# Neural-network predictions (not simulated directly)

[ML-r²SCAN] Sr12CaMg3Sn8 in P21, at 300 K: isotopically pure κ_ph = 0.75 W/m-K
[ML-r²SCAN] MgGeN2 in Pna21, temperature: 300: Tr(κ_L)/3 of the isotopically pure material at 300 K (BTE, r2SCAN functional) = 73 W/m-K
[ML-r²SCAN] K2(H3PO4)(SeO4) in Pc, at 300 K: isotopically pure κ_ph = 0.77 W/m-K
[ML-r²SCAN] Mg3SnTe4 in I-42m: Tr(κ_L)/3 of the isotopically pure material at 300 K (BTE, r2SCAN functional) = 2.68 W/m-K